{"compound": "O3Ir", "space_group": "Pm-3m", "system": "neutral point defect v_Ir, Ir-rich growth conditions", "method": "ML-r²SCAN", "E_f (unrelaxed) [eV]": 6.3}
{"compound": "Au2CaS2", "space_group": "I41/amd", "system": "neutral point defect v_Au, Au-rich growth conditions", "method": "ML-r2SCAN+rVV10", "E_f (unrelaxed) [eV]": 1.36}
{"compound": "Sr33Sc11Ga16Ag12", "space_group": "P-1", "system": "neutral Sr vacancy, Sr-rich", "method": "ML-r²SCAN", "E_f (unrelaxed) [eV]": 1.47}
{"compound": "NiLa2S5", "space_group": "Cmcm", "system": "neutral point defect v_Ni, Ni-rich growth conditions", "method": "ML-r2SCAN+rVV10", "E_f (unrelaxed) [eV]": 1.84}
{"compound": "Zn3Zr12Sc", "space_group": "P4/mmm", "system": "neutral point defect v_Zr, Zr-rich growth conditions", "method": "ML-r²SCAN", "E_f (unrelaxed) [eV]": 2.22}
{"compound": "FeTi3C4", "space_group": "Immm", "system": "neutral point defect v_Ti, Ti-rich growth conditions", "method": "ML-r²SCAN", "E_f (unrelaxed) [eV]": 6.7}
{"compound": "Ga4V2Zr", "space_group": "I4/mmm", "system": "neutral point defect Va_Zr, Zr-rich growth conditions", "method": "ML-r²SCAN", "E_f (unrelaxed) [eV]": 3.34}
{"compound": "CaCu2O3", "space_group": "Pmmn", "system": "neutral point defect v_O, O-rich growth conditions", "method": "ML-r²SCAN", "E_f (unrelaxed) [eV]": 3.23}
{"compound": "Zr9Ge9Ir2Ru", "space_group": "I4/mmm", "system": "neutral point defect v_Ru, Ru-rich growth conditions", "method": "ML-r²SCAN", "E_f (unrelaxed) [eV]": 1.36}
{"compound": "Al2Ni9Hf", "space_group": "R-3m", "system": "neutral point defect v_Al, Al-rich growth conditions", "method": "ML-r²SCAN", "E_f (unrelaxed) [eV]": 3.40}
{"compound": "Na2Se2", "space_group": "P63/mmc", "system": "neutral point defect v_Se, Se-rich growth conditions", "method": "ML-r2SCAN+rVV10", "E_f (unrelaxed) [eV]": 1.17}
{"compound": "ZnAlAsS", "space_group": "R3m", "system": "neutral Al vacancy, Al-rich", "method": "ML-r²SCAN", "E_f (unrelaxed) [eV]": 5.15}
{"compound": "CuHf5Sb3", "space_group": "P63/mcm", "system": "neutral point defect v_Hf, Hf-rich growth conditions", "method": "ML-r²SCAN", "E_f (unrelaxed) [eV]": 1.53}
{"compound": "BaSi2S5", "space_group": "C2/c", "system": "neutral point defect v_Ba, Ba-rich growth conditions", "method": "ML-r²SCAN", "E_f (unrelaxed) [eV]": 8.4}
{"compound": "Y4SiTe4", "space_group": "C2/m", "system": "neutral point defect v_Si, Si-rich growth conditions", "method": "ML-r2SCAN+rVV10", "E_f (unrelaxed) [eV]": 2.97}
{"compound": "Ga2TaBaF13", "space_group": "Fdd2", "system": "neutral point defect v_Ba, Ba-rich growth conditions", "method": "ML-r²SCAN", "E_f (unrelaxed) [eV]": 17.6}
{"compound": "Ni5InP", "space_group": "P4/mmm", "system": "neutral In vacancy, In-rich", "method": "ML-r²SCAN", "E_f (unrelaxed) [eV]": 2.80}
{"compound": "Al6Sb4Te3", "space_group": "Cc", "system": "neutral point defect v_Sb, Sb-rich growth conditions", "method": "ML-r2SCAN+rVV10", "E_f (unrelaxed) [eV]": 4.28}
{"compound": "Ga2Rh3Sr", "space_group": "P6/mmm", "system": "neutral point defect v_Sr, Sr-rich growth conditions", "method": "ML-r²SCAN", "E_f (unrelaxed) [eV]": 4.24}
{"compound": "Cr3B", "space_group": "Pnma", "system": "neutral point defect v_Cr, Cr-rich growth conditions", "method": "ML-r²SCAN", "E_f (unrelaxed) [eV]": 2.28}
{"compound": "AlNiGe2", "space_group": "Pnma", "system": "neutral point defect v_Ge, Ge-rich growth conditions", "method": "ML-r²SCAN", "E_f (unrelaxed) [eV]": 1.51}
{"compound": "Ir16Pd7Hf6", "space_group": "Fm-3m", "system": "neutral point defect v_Pd, Pd-rich growth conditions", "method": "ML-r²SCAN", "E_f (unrelaxed) [eV]": 1.32}
{"compound": "Zn9Ge2Ru", "space_group": "P4/mmm", "system": "neutral point defect v_Zn, Zn-rich growth conditions", "method": "ML-r²SCAN", "E_f (unrelaxed) [eV]": 0.481}
{"compound": "HfCo2Ge", "space_group": "Pnma", "system": "neutral point defect v_Ge, Ge-rich growth conditions", "method": "ML-r²SCAN", "E_f (unrelaxed) [eV]": 3.39}
{"compound": "Tm2SiO5", "space_group": "P-1", "system": "neutral point defect v_Si, Si-rich growth conditions", "method": "ML-r²SCAN", "E_f (unrelaxed) [eV]": 15.9}
{"compound": "K3MnS5", "space_group": "I4/mcm", "system": "neutral S vacancy, S-rich", "method": "ML-r2SCAN+rVV10", "E_f (unrelaxed) [eV]": 1.43}
{"compound": "Cr4AlTe4", "space_group": "I4/m", "system": "neutral point defect v_Te, Te-rich growth conditions", "method": "ML-r²SCAN", "E_f (unrelaxed) [eV]": 2.91}
{"compound": "MgZn7Te8", "space_group": "F-43m", "system": "neutral Mg vacancy, Mg-rich", "method": "ML-r²SCAN", "E_f (unrelaxed) [eV]": 3.79}
{"compound": "Zr4C3H2", "space_group": "R-3m", "system": "neutral point defect v_Zr, Zr-rich growth conditions", "method": "ML-r²SCAN", "E_f (unrelaxed) [eV]": 6.9}
{"compound": "Cr3VB8", "space_group": "Cm", "system": "neutral point defect Va_Cr, Cr-rich growth conditions", "method": "ML-r²SCAN", "E_f (unrelaxed) [eV]": 2.49}
{"compound": "Gd2Si2O7", "space_group": "Fd-3m", "system": "neutral point defect v_O, O-rich growth conditions", "method": "ML-r²SCAN", "E_f (unrelaxed) [eV]": 7.0}
{"compound": "Fe5Mg", "space_group": "F-43m", "system": "neutral point defect v_Fe, Fe-rich growth conditions", "method": "ML-r²SCAN", "E_f (unrelaxed) [eV]": 1.54}